formula & space group & functional & longitudinal sound speed [km/s] \\
\hline
RuC4O4F6 & P-1, no. 2 & ML-r2SCAN+rVV10 & 2.9 \\
LaGePb6O8F & Pmmn, no. 59 & ML-r2SCAN+rVV10 & 2.8 \\
ZnO2 (zinc peroxide) & Pa-3, no. 205 & ML-DFT-r2SCAN & 6.9 \\
HfScBPd4P4 & Pm, no. 6 & ML-DFT-r2SCAN & 5.4 \\
Pt2CO & I41/amd, no. 141 & ML-DFT-r2SCAN & 4.2 \\
Pt2Pd4CuBa & P-6m2, no. 187 & ML-DFT-r2SCAN & 3.9 \\
SnSc8Se4Te3 & R-3m, no. 166 & ML-DFT-r2SCAN & 5.0 \\
UNBr (uranium nitride bromide) & P4/nmm, no. 129 & ML-r2SCAN+rVV10 & 3.3 \\
YBIn4Ga & P4/mmm, no. 123 & ML-DFT-r2SCAN & 3.9 \\
Sc2Cu2O5 & Cmce, no. 64 & ML-DFT-r2SCAN & 7.0 \\
ordered Ba1.75Sr0.25AlPt2 & Fmm2, no. 42 & ML-DFT-r2SCAN & 3.0 \\
ordered Hg0.5Zn0.5Te & Pmc21, no. 26 & ML-r2SCAN+rVV10 & 3.2 \\